Estimates, from a fitted model

# ML-estimated formation enthalpy [eV/atom]; ML-estimated bulk modulus [GPa]
Na₃N₀.₉₈C₀.₀₂ | 0.11, 19.2
MgOs | 0.02, 152
cubic O₃Os (Pm3̄m, cubic) | -1.0, 208
Cs₂H₄Sr | -0.42, 13.1
Cl₆GeK₂ | -1.6, 14.6
HoN₂ | -1.1, 172
LaAl₀.₃Ni₄.₇ | -0.29, 137
K₂O₃Pd | -1.2, 54